Output of a DFT surrogate for materials that may not exist (not calculations)

## a-Se63As24Sb13
ML-r2SCAN+D3 results
remark: a learned potential made the glass
formation energy: -0.1 eV per atom